Rough figures, taken from calculations and perturbed at random.

For Fe migration by the vacancy mechanism in In2O3 (Ia-3, bixbyite, on In's site, paired with a vacancy of In, charge -3, unpaired electrons: 5), the highest solute-jump saddle-point energy Esp expected from approximate hybrid DFT (HSE06) is about 1.7 eV.
With approximate PBE0, the pairing energy (positive means attraction) for Al_Si¹⁺ + S_O²⁺ ⇌ (Al_Si-S_O)³⁺ for Al replacing Si neighboring S replacing O in alpha-quartz silica (remark: Al_Si–S_O(+3) may not be converged; S_O(+2) may not be converged; the host may rearrange around S_O(+2)) is 3.9 eV.
Estimated partitioning energy (bulk Ge minus bulk Si₀.₂₅Ge₀.₇₅) for P in place of Ge or Si at the interface of Ge on Si0.25Ge0.75(001) (1.59×10¹⁴ per cm²) (remark: the alloy is an ordered stand-in) (approximate DFT (r2SCAN)): about 0.09 eV.
Based on approximate DFT (r2SCAN), the (2+/1+) thermodynamic transition level above the valence band edge for a vacant Ge site neighboring a vacant O site in rutile germanium dioxide (P4₂/mnm) (remark: v_Ge–v_O(+2) can rearrange into a lower defect; the host may rearrange around v_Ge–v_O(+2); a lower state of v_Ge–v_O(+2) may be missing; the host may rearrange around v_Ge–v_O(+1); v_Ge–v_O can rearrange into a lower defect) is estimated at about -0.44 eV.
In the approximate r2SCAN+rVV10 description of the nickel ditelluride/1L gallium selenide junction, the unrelaxed work of separation W_sep is about 0.4 J/m^2.
Checked the approximate r2SCAN with HSE06 band edges p-type Schottky barrier for aluminum nitride (0001) covered by NbRh (remark: this method failed its lab check) and got about 2.9 eV.
The migration barrier height along [0 1 0] for vacancy-mediated Cl diffusion on the O sublattice in gallium oxide (Ga₂O₃) (C2/m, β-phase, singly positive), according to approximate DFT (r2SCAN), is about 3.8 eV.
We report the approximate hybrid DFT (HSE06) pairing energy (positive means attraction) for neutral pair from neutral constituents for N on Si's site next to a vacancy of Si in diamond cubic Si (Fd-3m) as 2.28 eV.
The conduction band offset ΔEc (positive if lower in Ta₃N₅) for rhombohedral germanium telluride (112̄0) on an orthorhombic tantalum(V) nitride (001) substrate, according to approximate r2SCAN+rVV10 with HSE06 band edges, is 0.78 eV.
Next is the GaAs/Ge(110) heterojunction with Be replacing an interfacial Ge atom (1.46×10¹⁴ atoms/cm²), where approximate DFT (r2SCAN) puts the site energy w.r.t. the main interface site (substitutional, 1st Ge atomic layer) at about 0.0 eV.
Approximate DFT (r2SCAN) pairing energy (positive means attraction) for Mg_Zn⁰ + Zn_Ga¹⁻ ⇌ (Mg_Zn-Zn_Ga)¹⁻ for Mg replacing Zn neighboring Zn on the Ga site in IGZO (InGaZnO₄) (P2/m, ordered alloy): 0.06 eV.
For La on Zr's site next to Ta on Zr's site in monoclinic ZrO2 (P21/c), we find the approximate PBE0 pairing energy (positive means attraction) for La_Zr¹⁻ + Ta_Zr⁰ ⇌ (La_Zr-Ta_Zr)¹⁻ to be 0.17 eV.
What does approximate r2SCAN+rVV10 with HSE06 band edges give for the conduction band offset ΔEc (positive if lower in GaS) of indium oxybromide/gallium(II) sulfide bilayer? -0.84 eV.
